Please note that all values here are machine-learned estimates of the indicated method's results, not actual calculations or measurements. Some random noise has been added.

For reference, the ML-estimated HSE06 hybrid DFT binding energy E_b for neutral pair from neutral constituents (positive means attraction) for a vacancy of S next to Al on Mo's site in 2H-MoS2 (P63/mmc) is 1.90 eV.
In the case of interstitial Cl next to interstitial Nb in monoclinic zirconium dioxide, the binding energy (positive if they attract) (between neutral defects) from ML-estimated HSE06 hybrid DFT is 3.8 eV.
If you need the relaxed work of separation for the interface between Rh (111) and Li₂O (111) containing 9.9e14 atoms/cm² of O (remark: this method failed a lab check: a work of adhesion's change between two substrates), ML-estimated r2SCAN+rVV10 gives 0.7 J m⁻².
ML-estimated HSE06 hybrid DFT predicts the binding energy of the complex (positive if bound) for neutral defects for a Sn–Cu defect pair (Sn_Si–Cu_i) in diamond cubic Si to be about 0.1 eV.
With the ML-estimated HSE06 hybrid DFT functional, the binding energy of the complex (energy cost of separating the pair) for neutral pair from neutral constituents for interstitial Ag next to interstitial O in diamond-cubic Ge (Fd-3m) works out to 0.2 eV.
In the case of a Ta–Cl defect pair (Ta_Ge–Cl_i) in α-Ge, the pairing energy (positive means attraction) for neutral pair from neutral constituents from ML-estimated HSE06 hybrid DFT is 1.70 eV.
For an interstitial Ni atom at the interface of NbGe₂ on Si (111) (remark: an idealized interface), the ML-estimated r2SCAN meta-GGA interfacial segregation energy is -2.0 eV.
The ML-estimated HSE06 hybrid DFT prediction for the neutral-interstitial binding energy of the Ni interstitial trapped by the Si4V complex in diamond-cubic Ge (Fd-3m) is 4.2 eV.
For the Mg-S pair (Mg(Zn)–Sᵢ) in cubic zinc sulfide, the ML-estimated HSE06 hybrid DFT complex binding energy for neutral pair from neutral constituents (isolated defects minus complex) is 0.8 eV.
For a film of Sn (100) on CaF₂ (111) with 14.0 atoms of P per square nanometre at the interface (remark: this method failed a lab check: a work of adhesion's change between two substrates), the ML-estimated r2SCAN+rVV10 work of separation (relaxed, with the impurity staying on whichever surface gives the lower energy) is 0.34 J m⁻².
In the ML-estimated HSE06 hybrid DFT description of a defect pair of Sr incorporated on the Al sublattice and an interstitial S atom in aluminum nitride, the binding energy (positive if they attract) (between neutral defects) is 1.28 eV.
As for Si (silicon) containing one Ag atom in an interstitial position attached to the BV complex, the neutral-interstitial binding energy with ML-estimated HSE06 hybrid DFT comes out at 4.8 eV.
